## Al5 B7 Ti1 (Imm2, orthorhombic)
ML-r²SCAN results
interband ε2 (1 eV): 38

## Ga4 Pt1 Zn7 (P-3m1, trigonal)
ML-r²SCAN results
interband ε2 (1 eV): 62

## Hf4 N1 Te3 (P4/m, tetragonal)
ML-r²SCAN results
interband ε2 (1 eV): 19

## Al1 Au4 La1 Zn2 (R-3m, rhombohedral)
ML-r²SCAN results
interband ε2 (1 eV): 43

## Ag3 Ca2 Ga1 Sn4 (P-4m2, tetragonal)
ML-r²SCAN results
interband ε2 (1 eV): 17

## La5 Se4 Sn1 (Immm, orthorhombic)
ML-r²SCAN+rVV10 results
interband ε2 (1 eV): 4.5

## YCo3Si2 (P6/mmm)
ML-r²SCAN results
interband ε2 (1 eV): 31

## Hf6 In1 Rh1 (P-1, triclinic)
ML-r²SCAN results
interband ε2 (1 eV): 41

## Ti5PdAg2 (P-1)
ML-r²SCAN results
interband ε2 (1 eV): 41

## Al4 Au1 Ge1 Pd2 (R-3m, rhombohedral)
ML-r²SCAN results
interband ε2 (1 eV): 28

## Ga3Fe4Co2P3 (Amm2)
ML-r²SCAN results
interband ε2 (1 eV): 32

## Tb2Co3Si5 (C2/c)
ML-r²SCAN results
interband ε2 (1 eV): 27

## LaYCuPd (P4mm)
ML-r²SCAN results
interband ε2 (1 eV): 22

## Zr5Ti15Al16Pd4 (P3m1)
ML-r²SCAN results
interband ε2 (1 eV): 42

## Ag1 Ge1 Mg1 (F-43m, cubic)
ML-r²SCAN results
interband ε2 (1 eV): 15

## Al14 Sn1 V1 (Amm2, orthorhombic)
ML-r²SCAN results
interband ε2 (1 eV): 98

## Ni1 Zn8 (I4/mmm, tetragonal)
ML-r²SCAN results
interband ε2 (1 eV): 43

## W2 Zr5 (I4/mmm, tetragonal)
ML-r²SCAN results
interband ε2 (1 eV): 39

## Au10 La1 Mg1 Rh1 Ti2 (I4/mmm, tetragonal)
ML-r²SCAN results
interband ε2 (1 eV): 37

## In2 Y1 Zn2 (Cmcm, orthorhombic)
ML-r²SCAN results
interband ε2 (1 eV): 39

## Ni1 Ru3 Si2 (Ibam, orthorhombic)
ML-r²SCAN results
interband ε2 (1 eV): 41

## Al4 Ca1 Sr1 (F-43m, cubic)
ML-r²SCAN results
interband ε2 (1 eV): 27

## Cl11 Cs4 Hg2 Na2 Pt1 (I4/mmm, tetragonal)
ML-r²SCAN+rVV10 results
interband ε2 (1 eV): 0.28

## Pt5GeZn (R-3c)
ML-r²SCAN results
interband ε2 (1 eV): 37